Surrogate-model predictions

1. Fm-3m Al(110) on P63/mmc C(0001): surrogate r2SCAN+rVV10 work of separation 0.27 J/m²
2. LiTl(110) grown on c-BN(110): surrogate r2SCAN+rVV10 (remark: this method failed a lab check: work of separation) work of separation 0.94 J/m²
3. CuBS$_2$(101) grown on InNbO$_4$(110): surrogate r2SCAN+rVV10 work of separation 0.96 J/m²
4. P6/mmm VB2(10-12) on F-43m ZnTe(110): surrogate r2SCAN+rVV10 (remark: this method failed a lab check: work of separation) work of separation 1.77 J/m²